Within ML-DFT-PBEsol, YRuRh2Ga4 (R-3m) is found to have a bulk modulus K of 141 GPa.
Within ML-r²SCAN+rVV10, Ga8As7N (No. 216) is found to have a predicted bandgap energy of 0.00 eV.
Within ML-r²SCAN+rVV10, a film of rhombohedral MgPSe3 (0001) on cubic GeTe (110) (remark: this method failed a lab check) is found to have a work of interfacial separation of 0.26 J m⁻².
orthorhombic Zn2SnO4 (011) [spinel (111)]/orthorhombic Si2N2O (100) was studied in ML-r²SCAN+rVV10 with HSE06 band edges, where its hole barrier from the film into the substrate equals 0.07 eV.
Within ML-r²SCAN+rVV10 with HSE06 band edges, C15 ZrW2 (100) on tetragonal SnO (001) (remark: this method failed a lab check) is found to have an electron injection barrier of 0.01 eV.
Within ML-r²SCAN with hybrid band edges, the interface between a-Zr0.8Dy0.2O1.9 and 4H-SiC (remark: a learned potential made the glass; this method failed a lab check; 4f levels left out) is found to have an electron barrier from the semiconductor into the insulator of 0.29 eV.
A hydrogen interstitial in GeSe (No. 62) (in the growth regime where the defect forms most readily) was studied in ML-r²SCAN+rVV10 with HSE06 band edges (remark: further charges may be stable), where its ΔHf (EF = E_VBM + Eg/2) equals 1.63 eV.
Within ML-r²SCAN+rVV10 with HSE06 band edges, TiAl (101)/SrF2 (110) is found to have an electron injection barrier of 2.55 eV.